Surrogate-model predictions

cubic CaF2 [Fm-3m, cubic], diffusion of the Sn_Ca-v_Ca complex, fluorite-type, net charge 0; ML-DFT (r2SCAN); migration barrier: 2.53 eV
tetragonal GeO2 [P4_2/mnm, tetragonal], interstitial As (As_i) diffusion, rutile, triply positive; ML-predicted hybrid DFT (HSE06); migration barrier: 1.88 eV
ZnS [F-43m], N migration by the interstitial mechanism, zinc-blende, charge 0; ML-DFT (r2SCAN); migration barrier: 1.5 eV
tetragonal InGaAs2 [P-4m2, tetragonal], diffusion of the F_As-v_As complex, ordered zinc-blende, triply positive; estimated hybrid DFT (HSE06); migration barrier: 2.26 eV